Estimated by a model fitted to DFT

bulk 2H-MoS2, Ga_Mo-Ta_Mo complex by ML-estimated HSE06 → binding energy for all-neutral constituents 0.21 eV
alpha-Al2O3, complex of the F interstitial and C occupying one O site at nearest-neighbour separation by ML-predicted HSE06 (remark: shallow levels aren't counted) → transition level above valence band (-2/-3) 5.35 eV